Estimated by a model fitted to DFT

1. MoS2(0001) [P6_3/mmc] grown on RbO(001) [Immm]: surrogate r2SCAN+rVV10 work of separation (WoS) 0.33 J m-2
2. Pd4S(001) [P-42_1c] grown on Ga2O3(01-12) [R-3c]: surrogate r2SCAN+rVV10 (remark: this method failed a lab check: work of separation) work of separation (WoS) 1.93 J m-2
3. NiAs(10-11) [P6_3/mmc] grown on ErSb(100) [Fm-3m]: surrogate r2SCAN+rVV10 work of separation (WoS) 1.62 J m-2
4. NbP(001) [I4_1md] grown on LiGa(110) [Fd-3m]: surrogate r2SCAN+rVV10 work of separation (WoS) 2.73 J m-2
5. MgIn2S4(100) [Fd-3m] grown on SiS2(010) [Ibam]: surrogate r2SCAN+rVV10 work of separation (WoS) 0.2 J m-2
6. Fe3Al2Si4(010) [Cmcm] grown on BeTe(110) [F-43m]: surrogate r2SCAN+rVV10 (remark: this method failed a lab check: work of separation) work of separation (WoS) 1.17 J m-2
7. AgLaOS(102) [P4/nmm] grown on AgCuS(010) [Cmcm]: surrogate r2SCAN+rVV10 work of separation (WoS) 0.56 J m-2
8. P6/mmm TaB2(10-11) on P63/mmc Ti3AlC2(0001): surrogate r2SCAN+rVV10 work of separation (WoS) 4.51 J m-2
9. Zr3GeO8(001) [I-42m] grown on Ba2ZnSb2(010) [Ibam]: surrogate r2SCAN+rVV10 work of separation (WoS) 0.79 J m-2
10. YPt2(110) [Fd-3m] grown on SrN2O6(110) [Pa-3]: surrogate r2SCAN+rVV10 (remark: this method failed a lab check: work of separation) work of separation (WoS) 1.55 J m-2
11. Hf3Te2(001) [I4/mmm] grown on AgInSe2(101) [I-42d]: surrogate r2SCAN+rVV10 (remark: this method failed a lab check: work of separation) work of separation (WoS) 0.3 J m-2
12. RuP2(101) [Pnnm] grown on ZnTe(100) [F-43m]: surrogate r2SCAN+rVV10 work of separation (WoS) 1.31 J m-2